Task: estimate the ML-r2SCAN meta-GGA result for the PdTe (0001) surface [P-3m1].
Answer: E_surf 0.24 J/m2

Task: estimate the ML-r2SCAN+rVV10 result for Bi2O2Te(112) deposited on Ba5Ta4O15(0001) (remark: this method failed a lab check).
Answer: work per unit area to separate the interface into two free surfaces 0.69 J/m2

Task: estimate the ML-r2SCAN with HSE06's shift result for glassy Sr0.55Mg0.45O (remark: a learned potential made the glass; this method failed a lab check).
Answer: estimated Tauc gap 3.96 eV

Task: estimate the ML-r2SCAN meta-GGA result for Ti2Co5ZnB2 [P4/mbm].
Answer: estimated bandgap energy 0.00 eV

Q: What does ML-r2SCAN meta-GGA give for WGe2 on top of AlGaN2(000-1)?
A: The specific interfacial energy is 2.13 J/m2.

Q: What does ML-r2SCAN+D3 give for glassy Se86Te14 (remark: a learned potential made the glass)?
A: The estimated energy gap excluding band tails is 1.38 eV.

Task: estimate the ML-r2SCAN+rVV10 result for amorphous Si48Ca43Mg5K4 oxide (remark: a learned potential made the glass).
Answer: density 2.77 g/cm³

Task: estimate the ML-r2SCAN+rVV10 result for the Cd3(GaTe3)2 (101) surface [P-1].
Answer: E_surf 0.37 J/m2